Rough figures, taken from calculations and perturbed at random

1. cubic In2O3, Mg on the In site paired with Ti on the In site: approximate hybrid DFT (HSE06) binding energy (positive if they attract) (Fermi level at the conduction band's bottom) -0.02 eV
2. tungstenite (WS2) in P63/mmc, O on the S site paired with interstitial H: approximate hybrid DFT (HSE06) binding energy (positive if they attract) (O_S(0) + H_i(+1) → O_S–H_i(+1)) 1.12 eV